Rough figures, taken from calculations and perturbed at random

* 3C-SiC (F-43m), B on C's site next to N on C's site: approximate hybrid DFT (HSE06) E_b for E_F = E_v + E_g/2 (energy cost of separating the pair) 0.63 eV
* baddeleyite-type HfO2, F in an interstitial position neighboring substitutional N on the O site (F_{i}–N_{O}): approximate hybrid DFT (HSE06) (remark: N_O–F_i(+3) can rearrange into a lower defect; the host may rearrange around N_O–F_i(+3); N_O–F_i can rearrange into a lower defect; F_i can rearrange into a lower defect) E_b for (N_{O}–F_{i})^{3+} from N_{O}^{4+} + F_{i}^{-} (energy cost of separating the pair) 2.05 eV
* α-GaN, substitutional Zn on the Ga site neighboring substitutional Sn on the Ga site (Zn_{Ga}–Sn_{Ga}): approximate hybrid DFT (HSE06) E_b for E_F = E_v + E_g/2 (energy cost of separating the pair) 1.01 eV